Rough figures, taken from calculations and perturbed at random.

According to approximate r2SCAN+rVV10 with HSE06 band edges, the valence band discontinuity ΔE_v (positive if higher in MoTe2) for Mo0.5W0.5S2 on MoTe2 (remark: this method failed a lab check: barrier for holes) equals 0.91 eV.
With exchange and correlation described by approximate r2SCAN+rVV10 with HSE06 band edges, the conduction band discontinuity ΔE_c (positive if higher in HfNI) for the 2D heterostructure HfNI/HfNCl is about 0.1 eV.
Our approximate PBE0 estimate of the pair binding energy (F_O^{+} + Sn_Si^{0} ⇌ (F_O–Sn_Si)^{+}, energy released on pairing) for a complex of fluorine substituting for oxygen and tin substituting for silicon in quartz (silica) (P3221, #154) is 0.6 eV.
Question: For I41/amd TaBO4(110) on F-43m GaN(110), what is the conduction band discontinuity ΔE_c (positive if higher in TaBO4) in approximate r2SCAN+rVV10 with HSE06 band edges? Answer: 0.93 eV.
For ZnGeP2(101) (I-42d) covered by Ba4Ta2O9(0001) (P63/m), approximate r2SCAN+rVV10 with HSE06 band edges gives the conduction band discontinuity ΔE_c (positive if higher in Ba4Ta2O9) as 2.45 eV.
